These calculated values have been blurred a little, so none is exact.

In the case of calcium on the aluminum site next to oxygen on the nitrogen site (Ca_Al–O_N) in aluminum nitride (remark: at or just beyond a band edge in HSE06), the (0/2-) CTL above the VBM from approximate hybrid DFT (HSE06) is about 5.57 eV.
Modelling iron on the gallium site next to the fluorine interstitial (Fe_Ga–F_i) in gallium nitride (remark: Fe_Ga–F_i(+1) can rearrange into a lower defect; Fe_Ga–F_i can rearrange into a lower defect) with approximate hybrid DFT (HSE06), one finds that the (+/0) CTL above the VBM is about 0.12 eV.
Turning to the 2D heterostructure WSeTe/PdSe2 (remark: this method failed a lab check: barrier for holes), the approximate r2SCAN+rVV10 with HSE06 band edges valence band offset of PdSe2 with respect to WSeTe amounts to about -1.4 eV.
At the approximate hybrid DFT (HSE06) level, the pair binding energy for In_Cd (q = +1) + In_Cd (q = +1) ⇌ (In_Cd–In_Cd) (q = +2) (positive if bound) for In on Cd's site next to In on Cd's site in zinc-blende CdTe (F-43m) is 0.08 eV.
If approximate DFT (r2SCAN) is used for Zr dissolved in Cu at 500 K, the resulting segregation energy at the most favourable site is -0.96 eV.
With approximate r2SCAN with hybrid band edges, the valence band offset (hole barrier) for the amorphous Ge0.5Ta0.5O1.93N0.21–GaN interface (remark: a learned potential made the glass) is about 1.16 eV.
We consider PtCoO2 (01-12) (R-3m) on SiC (110) (F-43m) (remark: this method failed a lab check: work of separation), for which the approximate r2SCAN+rVV10 ideal work of separation (W_sep) is about 2.8 J/m2.
The ideal work of separation (W_sep) that approximate r2SCAN+rVV10 assigns to Li2Te (110) (Fm-3m) on HfGeO4 (112) (I41/a) is 1.47 J/m2.
Modelling N on O's site next to interstitial H in cubic Y2O3 (Ia-3) (remark: the host may rearrange around N_O–H_i(+5); N_O–H_i(+5) may not be converged) with approximate DFT (r2SCAN), one finds that the (5+/4+) CTL above the VBM is -0.34 eV.
The predicted E_seg (from bulk Si) for H_i at the Si0.75Ge0.25/Si(001) heterointerface (areal density 1.69 × 10¹⁴ cm⁻²) (remark: the alloy is an ordered stand-in), using approximate DFT (r2SCAN), is -0.03 eV.
